Estimated by a model fitted to DFT

[ML-estimated r2SCAN+rVV10] cubic Ti3AlN (100) deposited on monoclinic Ga2O3 (100) (remark: this method failed a lab check: work of separation): work of separation W_sep = 2.54 J/m2
[ML-estimated r2SCAN+rVV10] tetragonal MoO2 (001) deposited on hexagonal V2AlC (0001): work of separation W_sep = 3.78 J/m2
[ML-estimated r2SCAN+rVV10] Im-3m Fe(110) on F-43m ZnS(110) (remark: this method failed a lab check: work of separation): work of separation W_sep = 1.74 J/m2
[ML-estimated r2SCAN+rVV10] tetragonal NbGa3 (001) deposited on cubic TbTe (100): work of separation W_sep = 1.58 J/m2
[ML-estimated r2SCAN+rVV10] monoclinic YTaO4 (001) deposited on monoclinic HfSe3 (001): work of separation W_sep = 0.29 J/m2
[ML-estimated r2SCAN+rVV10] cubic TmTl (111) deposited on cubic Ir2P (111): work of separation W_sep = 3.25 J/m2
[ML-estimated r2SCAN+rVV10] hexagonal LaZn5 (11-21) deposited on cubic TaN (100): work of separation W_sep = 1.82 J/m2
[ML-estimated r2SCAN+rVV10] orthorhombic FeAl3Si2 (001) deposited on hexagonal V2AlC (0001): work of separation W_sep = 4.13 J/m2
[ML-estimated r2SCAN+rVV10] P4/mmm CoPt(101) on Fm-3m LaMg3(111): work of separation W_sep = 3.35 J/m2
[ML-estimated r2SCAN+rVV10] cubic Au (100) deposited on hexagonal SrAg5 (0001): work of separation W_sep = 2.61 J/m2
[ML-estimated r2SCAN+rVV10] tetragonal MnPd (001) deposited on cubic BaSnO3 (110) (remark: this method failed a lab check: work of separation): work of separation W_sep = 2.44 J/m2
[ML-estimated r2SCAN+rVV10] cubic TiRe (100) deposited on cubic Na2S (110) (remark: this method failed a lab check: work of separation): work of separation W_sep = 1.38 J/m2